Estimates for ideal, clean interfaces

With ML-estimated r2SCAN+rVV10, we obtain for a Pm-3m nickel monoaluminide (110)/I-43d Sc4C3(110) stack (remark: this method failed a lab check: work of separation) a work of separation of 1.79 J/m². With ML-estimated r2SCAN+rVV10, we obtain for a P-42_1c Pd4Se(100)/Pm-3m HoTl(110) stack a work of separation of 3.56 J/m². With ML-estimated r2SCAN+rVV10, we obtain for Cmce CoGe2(110) on C2/m Ga2O3(100) (remark: this method failed a lab check: work of separation) a work of separation of 0.85 J/m². Calculations on a Pmc2_1 AlGaN2(100) [wurtzite (11-20)]/P4_2/mbc selenium dioxide (100) stack with ML-estimated r2SCAN+rVV10 yield a work of separation of 1.05 J/m². Calculations on an Im-3m tantalum(110)/P4_32_12 yttrium pyrogermanate (001) stack with ML-estimated r2SCAN+rVV10 (remark: this method failed a lab check: work of separation) yield a work of separation of 2.36 J/m². With ML-estimated r2SCAN+rVV10, we obtain for a Pm-3m strontium titanate (110)/F-43m zinc telluride (110) stack a work of separation of 0.41 J/m². Calculations on a Pm-3m NdZn(110)/Fm-3m gold(100) stack with ML-estimated r2SCAN+rVV10 yield a work of separation of 2.95 J/m². Calculations on Pm-3m HoRh(110) on I-4 Ti3Ge(110) with ML-estimated r2SCAN+rVV10 yield a work of separation of 2.97 J/m². Calculations on a Pm-3m HfIr3(100)/Cmcm niobium monoboride (111) stack with ML-estimated r2SCAN+rVV10 yield a work of separation of 6.22 J/m². Calculations on a Pm-3m ScPt3(100)/Cmcm Pd3Te2(010) stack with ML-estimated r2SCAN+rVV10 yield a work of separation of 2.95 J/m². With ML-estimated r2SCAN+rVV10, we obtain for a Fm-3m argon(100)/Pm-3m rubidium germanium iodide (100) stack a work of separation of 0.11 J/m². With ML-estimated r2SCAN+rVV10, we obtain for a R-3m arsenic(0001)/Fm-3m rubidium fluoride (100) stack (remark: this method failed a lab check: work of separation) a work of separation of 0.18 J/m². With ML-estimated r2SCAN+rVV10, we obtain for Im-3m W(111) on Immm Na2PtO2(001) (remark: this method failed a lab check: work of separation) a work of separation of 1.22 J/m². Calculations on a P6/mmm iron monostannide (0001)/Fd-3m YPt2(111) stack with ML-estimated r2SCAN+rVV10 yield a work of separation of 3.54 J/m². Calculations on a Pm-3m iron rhodium (100)/Ibam silicon diselenide (110) stack with ML-estimated r2SCAN+rVV10 (remark: this method failed a lab check: work of separation) yield a work of separation of 1.79 J/m². With ML-estimated r2SCAN+rVV10, we obtain for a F-43m aluminum phosphide (110)/Fm-3m lithium telluride (110) stack a work of separation of 0.5 J/m².